Rough figures, taken from calculations and perturbed at random.

Checked the approximate PBE0 (0/-) level relative to the valence band maximum for the Ca_La–Ca_La pair in rhombohedral lanthanum aluminium oxide (R3̄c) and got 0.8 eV.
The entry for the V_Sn–In_Sn pair in alpha-tin(II) oxide records the approximate DFT-HSE06 Eb for Fermi energy at the conduction band edge (isolated defects minus complex) as 0.1 eV.
Next is Ta hopping between interstitial positions in zircon-type hafnium(IV) silicate (q=+5), where approximate DFT-HSE06 puts the [0 0 1] migration barrier at 0.86 eV.
If approximate r²SCAN (Ansatz, on a learned potential's structure, mesh ang: 32) is used for a (11-24) grain boundary in Ru with C in hole 2, the resulting E_seg per defect is -1.27 eV.
According to approximate DFT-r2SCAN, the barrier to long-range migration in three dimensions for Mo migration by the vacancy mechanism in TiSi2 (Fddd, C54, on Ti's site, paired with a vacancy of Ti) (remark: In r2SCAN the search met a form with two or more host atoms on other elements' sites, 1.2 eV under the path's top) equals about 5.39 eV.
Approximate DFT-r2SCAN dopant energy at the interface relative to that in bulk AlN for Cl_i at the AlN/GaN(0001) heterointerface (2.85×10¹⁴ per cm²): -0.5 eV.
At the approximate r²SCAN+rVV10 level, the work of adhesion W_adh for rigid separation for a nickel ditelluride contact to 1L-MoTe₂ is about 0.18 J/m².
We consider I41/amd ScPO4(110) on Pm-3m BaSnO3(100), for which the approximate r²SCAN+rVV10 with HSE06 band edges valence band offset Ev(film) − Ev(substrate) is about -1.60 eV.
Method: approximate DFT-HSE06; property: (2+/+) level relative to the valence band maximum; structure: the V_Si–V_N pair in β-trisilicon tetranitride; value: 0.41 eV.
Based on approximate DFT-HSE06, the barrier to long-range migration in three dimensions for He migration by the interstitial mechanism in ZnS (F-43m, zinc-blende, charge 0) is estimated at 1.13 eV.
The approximate dielectric-dependent hybrid+SOC value of the valence band offset Ev(first layer) − Ev(second layer) for Sr0.5Pb0.5HfO3/BaHf0.75Ge0.25O3 on BaHf0.75Ge0.25O3(001) is about 0.97 eV.
As for vacancy-mediated S diffusion on the Si sublattice in diamond-cubic elemental silicon (q=+1, unpaired electrons: 1) (remark: The lowest form's or the saddle's largest moves, in the smaller cell and then in HSE06, add up to over 0.8 Å, so HSE06's value is less sure), the highest transition state energy for dopant hopping with approximate DFT-r2SCAN comes out at 1.42 eV.
The table lists the approximate r²SCAN (VASP, relaxed, k points: 4) segregation energy relative to the bulk for Ga for Ge in plane 1 (site 4, with 2 Ti, 1 Ge and 2 Si as neighbours) at a contact of amorphous Ti0.33(Si,Ge)0.67 on Si0.5Ge0.5, sample 4 as -0.5 eV.
In this work, the work of adhesion Wad for rigid separation for a-HfO₂ with a crystalline TaAlN₂ overlayer, with 4.5 interfacial O atoms per nm² (remark: a learned potential made the glass) at the approximate DFT-r2SCAN level is 4.22 J/m².
With the approximate HSE06+SOC functional, the ΔΦBn for Sn for Ge in plane 3 (site 4, with 4 Si as neighbours) at a contact of amorphous Ni0.50(Si,Ge)0.50 on Si0.5Ge0.5, sample 2 works out to 0.0 eV.
The approximate DFT-HSE06 result for the [0 0 1] migration barrier of Cr migration by the interstitial mechanism in HfO2 (Pca21, polar orthorhombic, charge +3, unpaired electrons: 3) is 3.34 eV.
For the Eb for Hf_Al⁺ + Mg_Al⁻ ⇌ (Hf_Al–Mg_Al)⁰ (isolated defects minus complex) for the Mg_Al–Hf_Al pair in rhombohedral perovskite lanthanum aluminium oxide, the approximate DFT-HSE06 value is about 0.3 eV.
